Output of a DFT surrogate for possibly hypothetical materials

Fe2Co6PtGa (P4/mmm) by ML-r2SCAN meta-GGA => Im(ε) at 633 nm 22.2